Estimates, from a fitted model

Columns: ML-estimated Young modulus [gigapascals]; ML-estimated Vickers hardness H_V [HV]; ML-estimated atomic volume [Å³ per atom]; ML-estimated polycrystalline shear modulus [GPa]
V0.6Al0.4: 190 578 14.43 74
Y2Sc3In12Ga2Fe12: 120 480 17.81 45.6
Ti0.9Zr0.1B2: 558 2600 8.79 254
Ti0.92Hf0.08C: 450 2900 10.75 188
Al3C4ScTi: 300 1100 11.39 123
Zr4AlCuPd6: 120 669 16.81 41.9
Ti4VFe4N: 260 1100 12.55 98
Eu0.8Ca0.2Fe2As2: 90 380 18.45 34.6
Ta2.22Ti5.78O0.02: 74 320 17.60 27.5
Fe1.73Ni1.27: 160 230 11.68 58
Ca4Pr2Zr2V4O21: 110 608 14.05 44.0
Nb0.54Fe0.46: 230 1300 14.56 82
TiV3Nb2Si6C3: 330 1100 12.48 135
Ni0.93Mn0.07: 220 160 11.08 85
FeRbNi: 27 180 26.0 10.2
Ho2Fe2Si2C: 190 900 15.36 76